Task: estimate the ML-r²SCAN result for Mn₂Cd₃NiAg₁₈ (C2/m, no. 12).
Answer: estimated energy band gap 0.00 eV